* Sc3TaMn2 (P4/nmm): ML-r²SCAN predicted bandgap 0.00 eV
* amorphous Hf81Zr12Mg7 oxide: ML-r²SCAN+rVV10 (remark: a learned potential made the glass) formation energy -3.69 eV/atom
* VW3S8 (Pmm2): ML-r²SCAN+rVV10 bulk modulus K 57 GPa
* ReLi₃O₅ (P2₁2₁2₁): ML-r²SCAN0 static dielectric constant ε_0 9.0
* YSe–4H-SiC(000-1) interface: ML-r²SCAN interfacial energy 1.45 J m⁻²
* largely disordered Lu3Nb on amorphous Al2O3: ML-r²SCAN (remark: a learned potential made the glass; this method failed a lab check) effective work function (EWF) 3.31 eV
* amorphous La30Ti29Ta23Si18 oxide: ML-r²SCAN+rVV10 (remark: a learned potential made the glass) formation energy -3.35 eV/atom
* Sr₃AsN (Pnma), (210) surface plane, from the bulk band edges: ML-HSE E_vac − E_VBM 2.43 eV
* amorphous Hf93As7 oxide: ML-r²SCAN+rVV10 (remark: a learned potential made the glass) formation energy -3.60 eV/atom
* amorphous Si72Al22Zn6 oxide: ML-r²SCAN (remark: a learned potential made the glass) static relative permittivity 4.71
* GdB₂C (R-3m), (10-11) surface plane: ML-r²SCAN electron work function 2.73 eV
* InAl₄BaCs₃Te₁₀ (P1), temperature: 300 K: ML-r²SCAN+rVV10 κ_L (isotopically pure) 0.285 W/(m·K)
* Ga₂Ag₃P₃ (P1): ML-r²SCAN+rVV10 shear modulus 30.4 GPa
* Bi3IrO6 (R-3): ML-HSE predicted bandgap 1.91 eV
* Ga2Nb3O8 (C2): ML-HSE E_f -2.27 eV/atom
* Ti₁₂SiPd₄O₃ (Cm): ML-r²SCAN electrical resistivity at 300 K 157 μΩ cm
* WTiKCs₄O₃F₉ (Pm), (11-2) surface plane: ML-r²SCAN E_vac − E_VBM 5.74 eV
* Sn₂Mg₃P₄Te (F222), (053) surface plane: ML-r²SCAN+rVV10 surface formation energy 0.79 J m⁻²
* Pt₃Li (Imm2), (010) surface plane: an ML model of the study of adsorption in HSE06+D4 (starting from r²SCAN's structures) H adsorption energy (HSE06+D4) -1.08 eV
* Sr₁₆Ge₁₆O₄₇S (P2₁): ML-HSE predicted bandgap 3.83 eV
* SrAg₅(11-21) [P6/mmm]/GeTe(11-20) [R3m] contact: ML-r²SCAN+rVV10 with HSE06 band edges (remark: this method failed a lab check) n-type barrier height 0.52 eV
* amorphous S70Mg30 oxide: an ML model of a learned potential ρ 2.88 g/cc
* Au₃La (I4/mmm), (114) surface plane: ML-r²SCAN surface formation energy 0.74 J m⁻²
* In₂Sc₂LaTe₄ (R3m), (11-23) surface plane: ML-r²SCAN surface formation energy 0.37 J m⁻²
* Sn₂BaF₁₀ (C2/c): ML-r²SCAN m_e* 0.72 mₑ
* amorphous Sr93Ba7 oxide: ML-r²SCAN with HSE06's shift (remark: a learned potential made the glass; this method failed a lab check) predicted Tauc bandgap E_g 3.54 eV
* Hg₆Te₂SeS₃ (P2₁/m), (012) surface plane, from the bulk band edges: ML-r²SCAN E_vac − E_VBM 5.39 eV
* TaSi₂–AlP(110) interface: ML-r²SCAN interfacial energy 1.75 J m⁻²
* HgAg₂GeSe₂S₂ (Pc), (110) surface plane: ML-r²SCAN+rVV10 surface formation energy 0.35 J m⁻²
* AlGaAs₂–amorphous Y₀.₈Ga₀.₂O₁.₅ interface: ML-r²SCAN with hybrid band edges (remark: a learned potential made the glass; this method failed a lab check) CBO (insulator relative to the semiconductor) 0.91 eV
* Al2CrSnMo5O15 (P42nm): ML-r²SCAN+U m_e* 6.9 mₑ
* YLu2Bi2AsO12 (I41/amd): ML-r²SCAN (remark: without LO-TO splitting) maximum zone-center phonon frequency (no LO-TO splitting) 778 cm^-1